Approximate values: calculated results with some random noise added.

For reference, the approximate DFT (r2SCAN) free energy change per solute atom on segregation from the bulk to grain boundaries for the Pt host with Tl solute at T = 750 K is about -0.1 eV.
The approximate DFT (r2SCAN) data give the free energy change per solute atom on segregation from the bulk to grain boundaries for the Co host with Nb solute at T = 650 K as -0.62 eV.
Approximate DFT (r2SCAN) | the Ti host with Ga solute at T = 750 K | free energy change per solute atom on segregation from the bulk to grain boundaries | about -0.3 eV
The short answer is that the approximate DFT (r2SCAN) free energy change per solute atom on segregation from the bulk to grain boundaries for gallium in hexagonal close-packed cobalt at 750 K is about -0.14 eV.
At the approximate DFT (r2SCAN) level, the free energy change per solute atom on segregation from the bulk to grain boundaries for bismuth in hexagonal close-packed cobalt at 600 K is about -0.6 eV.
Q: What is the approximate DFT (r2SCAN) free energy change per solute atom on segregation from the bulk to grain boundaries for the W host with Li solute at T = 700 K? A: -0.77 eV.
Using approximate DFT (r2SCAN), we find that the free energy change per solute atom on segregation from the bulk to grain boundaries for the Ta host with Be solute at T = 650 K is -2.8 eV.
If you need the free energy change per solute atom on segregation from the bulk to grain boundaries for the Ti host with P solute at T = 600 K, approximate DFT (r2SCAN) gives about -0.60 eV.
For the Ir host with O solute at T = 800 K, the free energy change per solute atom on segregation from the bulk to grain boundaries at the approximate DFT (r2SCAN) level of theory is about -0.9 eV.
The entry for the Ni host with Co solute at T = 400 K records the approximate DFT (r2SCAN) free energy change per solute atom on segregation from the bulk to grain boundaries as 0.10 eV.
We consider C in Au at 500 K, for which the approximate DFT (r2SCAN) free energy change per solute atom on segregation from the bulk to grain boundaries is -0.2 eV.
Approximate DFT (r2SCAN) predicts the free energy change per solute atom on segregation from the bulk to grain boundaries for the Ti host with Tl solute at T = 600 K to be -0.3 eV.
According to approximate DFT (r2SCAN), the free energy change per solute atom on segregation from the bulk to grain boundaries for the Ta host with S solute at T = 450 K equals -3.62 eV.
Here the free energy change per solute atom on segregation from the bulk to grain boundaries for the Ti host with Tc solute at T = 850 K is given by approximate DFT (r2SCAN) as -0.6 eV.
In the case of Tl in W at 900 K, the free energy change per solute atom on segregation from the bulk to grain boundaries from approximate DFT (r2SCAN) is -1.87 eV.
The approximate DFT (r2SCAN) number for the free energy change per solute atom on segregation from the bulk to grain boundaries of the Ti host with Sn solute at T = 600 K is about -0.11 eV.
Result for Mg in Mo at 450 K, approximate DFT (r2SCAN) level, free energy change per solute atom on segregation from the bulk to grain boundaries: -0.40 eV.
Q: What is the approximate DFT (r2SCAN) free energy change per solute atom on segregation from the bulk to grain boundaries for the Ag host with Ga solute at T = 900 K? A: -0.13 eV.
